- La4SbTeSe2 (Imma): ML-r2SCAN+rVV10 reflectivity at 450 nm 26.3 %
- MnCd2In4Pb2 (Immm): ML-r²SCAN reflectivity at 450 nm 75.7 %
- LaYAg₃ (Cmcm, no. 63): ML-r²SCAN reflectivity at 450 nm 45.8 %
- MgWRu₂ (P4/mmm, no. 123): ML-r²SCAN reflectivity at 450 nm 58.3 %
- Zn₂CaPd₃Sb₄ (P4̄m2, no. 115): ML-r2SCAN+rVV10 reflectivity at 450 nm 47.3 %
- Sc2TaRu5B2 (P4/mbm): ML-r²SCAN reflectivity at 450 nm 52.2 %
- CaPt (P4mm): ML-r²SCAN reflectivity at 450 nm 48.5 %
- InGa₇Sn₂ (Cmmm, no. 65): ML-r²SCAN reflectivity at 450 nm 82.6 %